Surrogate-model predictions for known or invented materials (not calculations)

Q: What does ML-r²SCAN+rVV10 with HSE06 band edges give for a β-W(111) contact on cubic ZnS(110) (remark: this method failed a lab check)?
A: The hole barrier is 2.22 eV.